ML estimates for real and hypothetical materials.

crystal & case & method & heat of solution ΔH$_{sol}$ from the pure element [eV] \\
\hline
Au & dilute Ru impurity & ML-DFT-r2SCAN & 1.41 \\